Estimated by a model fitted to DFT

Compound & Theory & Remark & Work of separation [J/m²] \\
\hline
tetragonal YSi$_2$(001)/HfMo$_2$(111) & estimated r2SCAN+rVV10 & - & 4.5 \\
monoclinic MoO$_2$(100)/Ta(110) & estimated r2SCAN+rVV10 & - & 3.5 \\
Fd-3m YRh2(111) on P-3m1 TiS2(0001) & estimated r2SCAN+rVV10 & this method failed a lab check: work of separation & 2.3 \\
YH$_2$(111)/BaMoO$_4$(101) & estimated r2SCAN+rVV10 & this method failed a lab check: work of separation & 0.7 \\
Ti$_2$GaN(0001)/YIr$_2$(111) & estimated r2SCAN+rVV10 & - & 4.2 \\
HfSi(210)/HfSi$_2$(010) & estimated r2SCAN+rVV10 & - & 3.2 \\
P63/mmc Ti2GaN(0001) on I4/mcm Zr2Ni(110) & estimated r2SCAN+rVV10 & - & 4 \\
Li(110) on a rock salt-type LiF(001) substrate & estimated r2SCAN+rVV10 & this method failed a lab check: a work of adhesion's change between two substrates & 0.4 \\
Sc(0001) on a HfO$_2$(100) (polar orthorhombic hafnia type) substrate & estimated r2SCAN+rVV10 & this method failed a lab check: a work of adhesion's change between two substrates & 2.4 \\
hexagonal MoS$_2$(0001)/BiGaO$_3$(010) & estimated r2SCAN+rVV10 & - & 0.2 \\
V(110) on IrSi(011) (MnP structure) & estimated r2SCAN+rVV10 & this method has passed no lab check, and failed one on pairs that react & 4.6 \\
Fe(110) on a TaN-terminated ε-Fe2N-type Ta$_2$N(11$\bar{2}$1) substrate & estimated r2SCAN+rVV10 & this method has passed no lab check, and failed one on pairs that react & 4.2 \\
NiF$_2$(100)/RbCaF$_3$(110) & estimated r2SCAN+rVV10 & - & 1 \\
ScRh$_3$(111)/LiPd(10$\bar{1}$1) & estimated r2SCAN+rVV10 & - & 3 \\
P6/mmm NbAu2(10-10) on R-3m PdCoO2(01-12) & estimated r2SCAN+rVV10 & - & 3.9 \\
Al(111)/HfTe$_2$(0001) & estimated r2SCAN+rVV10 & - & 0.4 \\